calcium fluoride CaF₂ (space group R3̄m, #166), temp. 300 K; ML-r2SCAN+U+rVV10; isotopically pure lattice thermal conductivity 6.6 W m⁻¹ K⁻¹
barium zinc bromide BaZnBr₄ (space group Pnna, #52), temperature: 300; ML-r2SCAN; average lattice thermal conductivity κ_L at 300 K without isotope scattering (Boltzmann transport equation, r2SCAN) 0.42 W m⁻¹ K⁻¹
Al₂Si₂O₇ (space group C2/m, #12), temp. 300 K; ML-r2SCAN; isotopically pure lattice thermal conductivity 15.2 W m⁻¹ K⁻¹
AgCu₂AsS₄ (space group Pbcm, #57), temp. 300 K; ML-r2SCAN; isotopically pure lattice thermal conductivity 1.05 W m⁻¹ K⁻¹
sodium dysprosium scandium sulfide Na₂DyScS₄ (space group P1̄, #2), temp. 300 K; ML-r2SCAN+rVV10; isotopically pure lattice thermal conductivity 3.22 W m⁻¹ K⁻¹
ordered Ba₀.₅Sr₀.₂₅Ca₀.₂₅ZrO₃ (space group I4₁/a, #88), temp. 300 K; ML-r2SCAN; isotopically pure lattice thermal conductivity 2.01 W m⁻¹ K⁻¹
iron molybdenum sulfide FeMo₄S₈ (space group P3m1, #156); ML-r2SCAN+D4; average lattice thermal conductivity κ_L at 300 K without isotope scattering (Boltzmann transport equation, r2SCAN) 17.1 W m⁻¹ K⁻¹
magnesium thorium fluoride MgThF₆ (space group R3̄, #148), temp. 300 K; ML-r2SCAN+U; isotopically pure lattice thermal conductivity 2.63 W m⁻¹ K⁻¹
K₃TiO₃(NH₂) (space group P1̄, #2); ML-r2SCAN; average lattice thermal conductivity κ_L at 300 K without isotope scattering (Boltzmann transport equation, r2SCAN) 1.22 W m⁻¹ K⁻¹
gallium sulfide Ga₂S₅ (space group I4/m, #87), temp. 300 K; ML-r2SCAN+rVV10; isotopically pure lattice thermal conductivity 6.6 W m⁻¹ K⁻¹
ordered AgGa₀.₅Al₀.₅Se₂ (space group I4̄, #82), temp. 300 K; ML-r2SCAN; isotopically pure lattice thermal conductivity 0.68 W m⁻¹ K⁻¹
ZnScTlS4 (space group I-4), at 300 K; ML-r2SCAN; isotopically pure lattice thermal conductivity 2.30 W m⁻¹ K⁻¹
ZnCoAl₃As₄Se (space group Cm, #8), temperature: 300; ML-r2SCAN; average lattice thermal conductivity κ_L at 300 K without isotope scattering (Boltzmann transport equation, r2SCAN) 18.4 W m⁻¹ K⁻¹
Al₂S₂Se (space group Imm2, #44); ML-r2SCAN+rVV10; average lattice thermal conductivity κ_L at 300 K without isotope scattering (Boltzmann transport equation, r2SCAN) 15.2 W m⁻¹ K⁻¹
BeCd4S5 (space group R3m); ML-r2SCAN+rVV10; average lattice thermal conductivity κ_L at 300 K without isotope scattering (Boltzmann transport equation, r2SCAN) 5.9 W m⁻¹ K⁻¹
ZnBeSe2 (space group I-42d); ML-r2SCAN; average lattice thermal conductivity κ_L at 300 K without isotope scattering (Boltzmann transport equation, r2SCAN) 19.3 W m⁻¹ K⁻¹
Mg₁₀Be₃Cd₂Hg₅Se₂₀ (space group C2, #5); ML-r2SCAN+rVV10; average lattice thermal conductivity κ_L at 300 K without isotope scattering (Boltzmann transport equation, r2SCAN) 1.41 W m⁻¹ K⁻¹
strontium bismuth tantalum oxide Sr₂BiTaO₆ (space group R3̄, #148); ML-r2SCAN; average lattice thermal conductivity κ_L at 300 K without isotope scattering (Boltzmann transport equation, r2SCAN) 1.64 W m⁻¹ K⁻¹
VZnNO6 (space group R-3); ML-r2SCAN; average lattice thermal conductivity κ_L at 300 K without isotope scattering (Boltzmann transport equation, r2SCAN) 2.35 W m⁻¹ K⁻¹
titanium tin oxide TiSn₂O₆ (space group P4₂/mnm, #136); ML-r2SCAN; average lattice thermal conductivity κ_L at 300 K without isotope scattering (Boltzmann transport equation, r2SCAN) 19.1 W m⁻¹ K⁻¹
CoMn(BO₃)₂ (space group R3̄, #148), temp. 300 K; ML-r2SCAN+U; isotopically pure lattice thermal conductivity 22.8 W m⁻¹ K⁻¹
perovskite YCrO₃, temp. 300 K; ML-r2SCAN+U; isotopically pure lattice thermal conductivity 9.7 W m⁻¹ K⁻¹
cadmium manganese indium oxide CdMnInO₄ (space group P4₁22, #91), temp. 300 K; ML-r2SCAN+U; isotopically pure lattice thermal conductivity 8.2 W m⁻¹ K⁻¹
barium manganese indium fluoride Ba₂Mn₂In₂F₁₃ (space group Pnma, #62), temp. 300 K; ML-r2SCAN+U; isotopically pure lattice thermal conductivity 1.08 W m⁻¹ K⁻¹